Estimated by a model fitted to DFT

surrogate r²SCAN+rVV10 predicts that half-Heusler NbFeSb(110) on monoclinic AlWO₄(20-1) has a work of separation of 1.1 J/m². surrogate r²SCAN+rVV10 gives fcc Cu(100) on tetragonal BaHfN₂(001) (remark: this method failed a lab check: work of separation) a work of separation of 1 J/m². surrogate r²SCAN+rVV10 gives Fm-3m TaN(100) on Fd-3m MgCu2(100) a work of separation of 1.8 J/m². surrogate r²SCAN+rVV10 gives orthorhombic Au₂O₃(110) on rhombohedral Sb₂Te₃(0001) a work of separation of 1.7 J/m². surrogate r²SCAN+rVV10 predicts that cubic PdCu₃(111) on cubic CdSe(100) (remark: this method failed a lab check: work of separation) has a work of separation of 1.6 J/m². surrogate r²SCAN+rVV10 gives tetragonal CrO₂(100) on orthorhombic LaOS(201) (remark: this method failed a lab check: work of separation) a work of separation of 1.6 J/m². surrogate r²SCAN+rVV10 predicts that SiO₂(100) (P4₁2₁2) on cubic BAs(110) has a work of separation of 2.3 J/m². surrogate r²SCAN+rVV10 predicts that L12 Ni₃Si(111) on fcc Rh(111) has a work of separation of 4.6 J/m². surrogate r²SCAN+rVV10 gives orthorhombic Sr₂Si(100) on β-TeO₃(01-12) a work of separation of 4.5 J/m². surrogate r²SCAN+rVV10 gives CsCl-type TbZn(110) on cubic YbHg(100) a work of separation of 2.1 J/m². surrogate r²SCAN+rVV10 predicts that P63/mmc Ti3SiC2(0001) on Pnma BaI2(001) (remark: this method failed a lab check: work of separation) has a work of separation of 1 J/m². surrogate r²SCAN+rVV10 gives hexagonal WSe₂(0001) on trigonal GaAsO₄(0001) a work of separation of 0.4 J/m².